Surrogate-model predictions

crystal  space group  system  functional  result
alpha-Al2O3  R-3c  interstitial Cu next to interstitial Cu  estimated HSE06 hybrid DFT  association energy (isolated defects minus complex) for $\mathrm{Cu_{i}}^{-1}$ + $\mathrm{Cu_{i}}^{-1}$ ⇌ ($\mathrm{Cu_{i}}$–$\mathrm{Cu_{i}}$)$^{-2}$ 0.74 eV
4H-silicon carbide  -  complex of a Sb-on-Si substitution and an As-on-Si substitution  estimated HSE06 hybrid DFT  association energy (isolated defects minus complex) for $\mathrm{As_{Si}}^{+1}$ + $\mathrm{Sb_{Si}}^{+1}$ + 2 e⁻ ⇌ ($\mathrm{As_{Si}}$–$\mathrm{Sb_{Si}}$)$^{0}$ -0.06 eV
GaAs (gallium arsenide)  -  complex of a P-on-Ga substitution and an O-on-As substitution  ML-HSE06 hybrid DFT  association energy (isolated defects minus complex) for n-type limit, E$_F$ = E$_c$ 1.31 eV
monoclinic HfO2  P21/c  Al on Hf's site next to Br on O's site  ML-predicted HSE06 hybrid DFT  association energy (isolated defects minus complex) for n-type limit, E$_F$ = E$_c$ 1.1 eV
cassiterite (tin dioxide)  -  complex of a Zn-on-Sn substitution and an Y-on-Sn substitution  surrogate HSE06 hybrid DFT  association energy (isolated defects minus complex) for E$_F$ = E$_v$ + E$_g$/2 0.26 eV
alpha-quartz SiO2  P3221  Fe on Si's site next to interstitial O  ML-predicted HSE06 hybrid DFT  association energy (isolated defects minus complex) for $\mathrm{Fe_{Si}}^{+1}$ + $\mathrm{O_{i}}^{+1}$ ⇌ ($\mathrm{Fe_{Si}}$–$\mathrm{O_{i}}$)$^{+2}$ 0.57 eV
AlN (aluminum nitride)  -  complex of a Cl interstitial and a Fe-on-Al substitution  estimated HSE06 hybrid DFT  association energy (isolated defects minus complex) for n-type limit, E$_F$ = E$_c$ 0.29 eV
GaN (gallium nitride)  -  complex of a Cl interstitial and a Sc-on-Ga substitution  surrogate HSE06 hybrid DFT  association energy (isolated defects minus complex) for neutral pair from neutral constituents 0.56 eV
hexagonal boron nitride  -  complex of a Cu-on-B substitution and a C-on-B substitution  estimated HSE06 hybrid DFT  association energy (isolated defects minus complex) for $\mathrm{C_{B}}^{+1}$ + $\mathrm{Cu_{B}}^{-1}$ ⇌ ($\mathrm{C_{B}}$–$\mathrm{Cu_{B}}$)$^{0}$ 1.74 eV
bixbyite indium oxide  Ia$\bar{3}$, #206  complex of a H interstitial and a Sc-on-In substitution  ML-predicted HSE06 hybrid DFT  association energy (isolated defects minus complex) for n-type limit, E$_F$ = E$_c$ 0.17 eV